At the ML-HSE level, BaTi6Mn3In4O25 (space group P4/nmm, #129) shows a predicted band gap of 2.61 eV.
At the ML-HSE06+D3 level, Ge(SeO3)2 (space group P-3, #147) shows a predicted band gap of 5.18 eV.
At the ML-HSE level, SnVS4 (space group C2/m, #12) shows a predicted band gap of 0.88 eV.
At the ML-HSE level, CuMnRh4 (space group P21/c) shows a predicted band gap of 0.00 eV.